Machine-learning estimates, not calculations

tetragonal LaOBr (001) on tetragonal AgTcO4 (001) by ML-predicted r²SCAN+rVV10 -> work of separation 0.35 J/m²
cubic ScAl3 (100) on tetragonal TiGa3 (001) by ML-predicted r²SCAN+rVV10 -> work of separation 2.94 J/m²
trigonal IrGe4 (10-11) on cubic SnF3 (100) by ML-predicted r²SCAN+rVV10 (remark: this method failed a lab check: work of separation) -> work of separation 0.41 J/m²
β-Mo2N (101) on tetragonal NbAs (001) by ML-predicted r²SCAN+rVV10 -> work of separation 4.73 J/m²
orthorhombic GeAsSe (001) on rhombohedral BaSiF6 (10-10) by ML-predicted r²SCAN+rVV10 -> work of separation 0.18 J/m²
cubic ScSb (100) on rocksaline MgMoN2 (10-12) by ML-predicted r²SCAN+rVV10 (remark: this method failed a lab check: work of separation) -> work of separation 1.5 J/m²
rhombohedral CrBr3 (0001) on SiC (111)B (F-43m) by ML-predicted r²SCAN+rVV10 -> work of separation 0.72 J/m²
Cmcm V2B3(111) on Fm-3m Co2MnGa(100) by ML-predicted r²SCAN+rVV10 -> work of separation 4.63 J/m²
cubic Ge (111) on trigonal BaMg2Sb2 (0001) by ML-predicted r²SCAN+rVV10 -> work of separation 1.06 J/m²
bcc Li (110) on TiSi2 (021) (Cmcm) by ML-predicted r²SCAN+rVV10 -> work of separation 2.18 J/m²
cubic YZn (100) on TaN (11-20) (P-6m2) by ML-predicted r²SCAN+rVV10 -> work of separation 3.26 J/m²
α-Pt2Si (101) on cubic SrMg (100) by ML-predicted r²SCAN+rVV10 -> work of separation 2.78 J/m²
L12 NbRh3 (110) on tetragonal InGaP2 (100) [zincblende (110)] by ML-predicted r²SCAN+rVV10 (remark: this method failed a lab check: work of separation) -> work of separation 3.91 J/m²
P63/mmc Ti2AlN(0001) on Pm-3n Mo3Ge(110) by ML-predicted r²SCAN+rVV10 -> work of separation 4.71 J/m²
tetragonal Sr2TiO4 (110) on zircon-type NbBO4 (100) by ML-predicted r²SCAN+rVV10 -> work of separation 1.85 J/m²
cubic RuAl (100) on hexagonal Pt2Si3 (10-10) by ML-predicted r²SCAN+rVV10 -> work of separation 4.93 J/m²